Estimates, from a fitted model

# ML-estimated fundamental band gap [eV]; ML-estimated Young's modulus [GPa]; ML-estimated Debye temperature [kelvin]
Ba0.03Ge0.97Se (Pnma) 1.21 44 220
La4GaAsS9 2.35 72 280
MgNiP2O7 4.95 160 620
Ba0.0906Sr1.7214H2.618Cl 3.48 62 320
Eu2SnS1.6Se2.4 1.57 52 200
Ag2Ga2GeS6 2.73 55 250
Cu2Sn3(SbS5)2 1.09 52 250
LaPtO3 0.27 150 340
Zn0.98Ga0.05P0.02Se0.95 2.48 73 280
Cu2TiSe3 0.62 65 230
AgSeO4 1.20 40 240
Ag2Hg(SnSe3)2 1.04 39 160
TlHg2Cl5 (P2_1/c) 3.67 19 120
TbV1.24P0.76BiO8 2.84 110 370
NaEu0.3Sr0.7AsS4 1.99 33 220
K0.1Na1.9CeP2S7 2.32 34 240
Tl2Mn1.4Pd0.6O7 1.37 150 340
AlSb0.9P0.1 1.61 79 300
Na1.94K0.06Te 2.42 27 210
Ca0.9Ba0.1F2 11.04 100 460
Cs2AgScBr6 3.52 26 150
Cs2VCuS4 1.80 25 180
Ag0.1K1.9PdN4O12 2.55 23 240
K3Lu2F9 9.99 56 290
GdBr2.5Cl0.5 4.57 32 170
YSi3N5 4.64 270 740
LiSbP2O6 4.19 51 330
SbMg 0.73 58 250
BiMn0.95Zn0.05VO5 (P-1) 1.80 76 310
TbYO3 5.41 190 450
Cd4Mg2Pb3S3O18 4.01 73 300
Ho0.25La0.75N 1.34 180 380